Surrogate-model predictions

* I41/amd ScPO4 (110) with a P63/mmc BaNiO3 (10-10) overlayer: estimated r2SCAN+rVV10 W_sep 0.51 J m-2
* I4/mcm Ba3TiS5(001) on Cmcm Sr3Sn2O7(100): estimated r2SCAN+rVV10 W_sep 0.57 J m-2
* I-42d AgGaSe2 (101) with an I-42m Cu2CdSiTe4 (001) overlayer: estimated r2SCAN+rVV10 W_sep 0.44 J m-2
* Fm-3m Ni (111) with a Fm-3m Co2MnSi (111) overlayer: estimated r2SCAN+rVV10 W_sep 4.12 J m-2
* I4/mcm KInTe2 (110) with a Cmmm Ta5B6 (010) overlayer: estimated r2SCAN+rVV10 (remark: this method failed a lab check: work of separation) W_sep 1.54 J m-2